Estimates from a network trained on simulations for known or invented materials (not calculations).

ML-DFT-HSE06 run on Ca2Mg3H2Si2O8 (space group P21/c) finished: RI = 1.67
ML-DFT-HSE06 run on K2NiAlF7 (space group Imma) finished: RI = 1.417
ML-r2SCAN+U and HSE06 run on AlTaO3 (space group P21/m) finished: RI = 2.18
ML-DFT-r2SCAN run on BaSrY2S5 (space group Pnnm) finished: RI = 2.29
ML-DFT-HSE06 run on GaGeAsSe (space group P6_3cm) finished: RI = 2.93
ML-DFT-HSE06 run on SrAl2Te4 (space group I422) finished: RI = 2.57
ML-DFT-r2SCAN run on LiTiIrSi (space group F-43m) finished: RI = 4.05
ML-DFT-HSE06 run on K5US5 (space group C2/m) finished: RI = 1.92